Machine-learned estimates follow: all values approximate what the named method would give, and none is a calculation or measurement. Some random noise has been added.

Using surrogate r2SCAN+rVV10, we find that the relaxed work of adhesion for the Ga (010)/NiSi₂ (110) (fluorite structure) stack with 4.9e14 Ti atoms per square centimetre between the layers (remark: this method has passed no lab check, and failed one on pairs that react) is 2.3 J m-2.
Applied to W (110) bonded to Hf-terminated SrHfO₃ (101) (orthorhombic perovskite structure) with H at 7.5 atoms per nm² in between (remark: not checked against measurements), surrogate DFT-r2SCAN gives the relaxed separation energy per unit area as about 0.8 J m-2.
As for the Os (0001)-on-Ta₂C (011̄2) (anti-CdI2 structure) interface carrying a sheet density of 6.6e14 N atoms per cm² (remark: not checked against measurements), the separation energy per unit area (after relaxation, impurity kept on the side that minimizes the energy) with surrogate DFT-r2SCAN comes out at 2.6 J m-2.
With exchange and correlation described by surrogate DFT-r2SCAN, the relaxed interfacial work of separation for the Bi (0001)/Al-terminated V₂AlC (0001) (211 MAX structure) boundary decorated with F at 10.4 atoms per nm² (remark: not checked against measurements) is 0.16 J m-2.
If you need the relaxed separation work (lower of the values for leaving the impurity on the film or on the substrate) for Ag (111) deposited over 0.77 ML of B on OsO₂ (101) (rutile structure) (remark: this method has passed no lab check, and failed one on pairs that react), surrogate r2SCAN+rVV10 gives about 0.94 J m-2.
Method: surrogate DFT-r2SCAN; property: relaxed film-substrate work of separation; structure: Cu (111) on Li₂SiO₃ (100) (lithium metasilicate structure) with 8.1e14 B atoms per square centimetre between them (remark: not checked against measurements); value: 0.78 J m-2.
We consider CuAu (101)/MoO₂ (1̄01) (tugarinovite structure) with 9.2e14 S atoms per square centimetre between film and substrate (remark: this method has passed no lab check, and failed one on pairs that react), for which the surrogate r2SCAN+rVV10 relaxed adhesion energy (work per area to split the interface, minimized over which surface keeps the impurity) is 0.7 J m-2.
Checked the surrogate DFT-r2SCAN interfacial work of separation (both surfaces relaxed, impurity retained by the one that binds it more strongly) for a film of Mo (110) on CaO (110) (rock salt structure) with S at a dose of 1.1e15 cm^-2 at the interface (remark: not checked against measurements) and got 0.3 J m-2.
In the case of OsO₂ (110) (rutile structure) covered first with 10.0 atoms of S per square nanometre and then with Ir (111) (remark: this method has passed no lab check, and failed one on pairs that react), the relaxed film-substrate work of separation from surrogate r2SCAN+rVV10 is about 1.3 J m-2.
The surrogate r2SCAN+rVV10 relaxed interfacial work of separation for Cu (001) on ZrC (110) (rock salt structure) with 7.0e14 O atoms per square centimetre trapped beneath the film (remark: this method has passed no lab check, and failed one on pairs that react) is 2.01 J m-2.
Within surrogate DFT-r2SCAN, the impurity-modified work of separation for NiAl (110) in contact with LaScO₃ (100) (orthorhombic perovskite structure) across an interface containing 4.4 atoms of Zr per square nanometre (remark: not checked against measurements) comes to 0.9 J m-2.
Surrogate DFT-r2SCAN predicts the interfacial work of separation for Sb (0001) deposited over 11.6 Cl atoms per square nanometre on Mo-terminated Mo₃Si (001) (A15 structure) (remark: not checked against measurements) to be 0.5 J m-2.
This section concerns an overlayer of NiAl (110) on Hf-terminated SrHfO₃ (101) (orthorhombic perovskite structure) with C impurities at 1.4e15 cm⁻² at the buried interface (remark: this method failed a lab check: a work of adhesion's change between two substrates), whose relaxed work of separation (impurity left on the energetically preferred surface) in surrogate r2SCAN+rVV10 is 0.38 J m-2.
The interfacial work of separation (both surfaces relaxed, impurity retained by the one that binds it more strongly) that surrogate r2SCAN+rVV10 assigns to a film of Au (001) on NaF (001) (rock salt structure) with 1.1e15 atoms/cm² of C at the interface (remark: this method failed a lab check: a work of adhesion's change between two substrates) is 0.4 J m-2.
Estimated work of adhesion (energy per area to part the interface into relaxed surfaces, leaving the impurity where the energy is lower) for SiC (112̄0) (4H structure) covered first with an amount of N equivalent to 1/3 ML and then with Sn (100) (remark: this method failed its lab check) (surrogate r2SCAN+rVV10): about 1.9 J m-2.
Surrogate DFT-r2SCAN puts the work of adhesion (energy per area to part the interface into relaxed surfaces, leaving the impurity where the energy is lower) for an interface holding H at 11.8 atoms per nm² between Cr (110) and Si₃N₄ (101̄0) (β-silicon nitride structure) (remark: not checked against measurements) at about 1.7 J m-2.
Evaluating the relaxed work of adhesion for Ni (001) on TiO2-terminated BaTiO₃ (001) (cubic perovskite structure) with a sheet density of 8.8e14 Si atoms per cm² between them (remark: this method failed a lab check: a work of adhesion's change between two substrates) with surrogate r2SCAN+rVV10 gives 2.1 J m-2.
Surrogate r2SCAN+rVV10 puts the relaxed adhesion energy (work per area to split the interface, minimized over which surface keeps the impurity) for Mg (0001) on MoB₂ (101̄4) (rhombohedral MoB₂ structure) with Mn at a coverage of 1/4 ML between them (remark: this method has passed no lab check, and failed one on pairs that react) at 2.93 J m-2.
